Estimates for ideal, clean interfaces

| Compound | Theory | Remark | Work of separation [J/m²] |
|---|---|---|---|
| β-gallia-type Al2O3(100)–K(110) interface | ML-estimated r²SCAN+rVV10 | this method failed a lab check: a work of adhesion's change between two substrates | 0.42 |
| cubic PbF2(110)/ferroelectric orthorhombic HfO2(110) | ML-estimated r²SCAN+rVV10 | - | 1.49 |
| I-42d CdSnAs2(100) on Pnnm OsAs2(101) | ML-estimated r²SCAN+rVV10 | - | 1.54 |
| P4/mmm MnPt(101) on Fm-3m ScSe(100) | ML-estimated r²SCAN+rVV10 | - | 1.93 |
| trigonal SrMg2N2(0001)/trigonal Nd2O2S(0001) | ML-estimated r²SCAN+rVV10 | - | 0.8 |
| hexagonal Tm(0001)/hexagonal Ta5N6(0001) | ML-estimated r²SCAN+rVV10 | - | 3.33 |
| α-Th(100)/Cu3Au-type VIr3(100) | ML-estimated r²SCAN+rVV10 | - | 4.48 |
| Pm-3m PrCd(110) on Cmcm YGe3(010) | ML-estimated r²SCAN+rVV10 | - | 2.31 |